Formula & Functional & Remark & n-type barrier height [eV] \\
\hline
film of tantalum carbide (100) on copper niobium selenide (100) & ML-r²SCAN+rVV10 with HSE06 band edges & this method failed a lab check & 0.55 \\
film of niobium diantimonide (001) on zinc metatitanate (10-14) & ML-r²SCAN+rVV10 with HSE06 band edges & this method failed a lab check & 0.78 \\
film of gold(111) on hexagonal molybdenum ditelluride (0001) & ML-r²SCAN+rVV10 with HSE06 band edges & this method failed a lab check & 0.43 \\
film of gold(110) on terbium oxytelluride (103) & ML-r²SCAN+rVV10 with HSE06 band edges & this method failed a lab check; 4f levels left out & 0.97 \\